Estimates, from a fitted model

Columns: ML-estimated thermal conductivity [W/(cm K)]; ML-estimated formation enthalpy [eV/atom]; ML-estimated bulk modulus [GPa]; ML-estimated Debye temperature θ_D [kelvins]
NaYIn4O8 = 0.038, -2.28, 149, 414
YbAs2Mn2 = 0.044, -0.81, 55, 267
BaCd2Bi2 = 0.012, -0.48, 36.8, 153
Yb2Y2Er2Si6O21 = 0.041, -3.55, 150, 500
Mn3S2Se6 = 0.017, -0.51, 38.8, 233
Sc2TiNi2O7 = 0.037, -2.84, 173, 592
Ge2Os = 0.061, -0.10, 193, 383
KSbTe2 = 0.0080, -0.56, 24.1, 163
CsF7IrRb2 = 0.011, -2.50, 25.8, 194
NaLa2Cd10Sb6As3 = 0.008, -0.43, 48.5, 187
Al1.27Mn1.73O4 = 0.064, -2.71, 187, 599
Sr0.1Ba0.9SiF6 = 0.027, -3.85, 57, 342
NaLaTi0.9Zr0.1O4 = 0.018, -3.27, 108, 466
Ge3As2Pb3O14 = 0.018, -1.62, 73, 320
SrTl2SnSe4 = 0.0044, -0.87, 25.2, 152
SmPRh = 0.070, -1.32, 136, 280
Fe2SeO4 = 0.027, -1.34, 88, 375
BaAsSe0.13C2.87 = 0.038, -0.21, 33.7, 228
MoF4 = 0.041, -2.50, 29.3, 315
Tb0.01Bi0.99VSe4 = 0.008, -0.49, 39.3, 164
Sr2B2CoTe2O12 = 0.025, -2.18, 99, 417
Tb2W4O11 = 0.043, -2.64, 172, 404
RbAg2I3 = 0.0016, -0.78, 11.3, 94.8
CeCuSeO = 0.022, -2.21, 84, 262
YAlSb = 0.18, -0.80, 66, 280
YbMg2P2 = 0.041, -1.14, 63, 380
Pr0.98Ce0.02 = 0.09, -0.06, 29.0, 149
HfNi4As2 = 0.069, -0.56, 174, 335
ZrLi2TeS6 = 0.015, -1.07, 36.8, 286
SmISe = 0.013, -1.93, 24.8, 156
S3SnSr = 0.010, -1.32, 59, 286
cubic Zr0.9Ti0.1CoSb (F-43m, cubic) = 0.12, -0.77, 134, 392